* La<sub>3</sub>Ga<sub>2</sub>Al<sub>9</sub> [Immm]: ML-r2SCAN meta-GGA lightness in the CIE L*a*b* color space 84.0
* ZnMnWO<sub>5</sub> [P-1]: ML-r²SCAN+U elastic stiffness constant C<sub>33</sub> 161 GPa
* Li3ZnCuSn3O10 [R-3m]: ML-r²SCAN+U shifted to the HSE06 gap ordinary-ray index of refraction at a wavelength of 589 nm 2.13
* Sc<sub>2</sub>AuGa<sub>2</sub> [P4/mbm]: ML-r2SCAN meta-GGA average acoustic velocity 3.08 km/s